| Crystal | Symmetry | System | Theory | Ionization potential [eV] |
|---|---|---|---|---|
| RaCa<sub>2</sub>P<sub>2</sub> | P-3m1 | (0001) slab, from the bulk band edges | ML-HSE06 | 3.20 |
| Li<sub>2</sub>ZrO<sub>3</sub> (lithium zirconium oxide) | C2/c | (001) slab, from the bulk band edges | ML-HSE06 | 5.92 |
| BaYCuS<sub>3</sub> | Cmcm | (010) slab, from the bulk band edges | ML-HSE06 | 2.87 |
| P<sub>2</sub>O<sub>5</sub> (phosphoric anhydride) | C2/c | (110) slab, from the bulk band edges | ML-r2SCAN | 9.04 |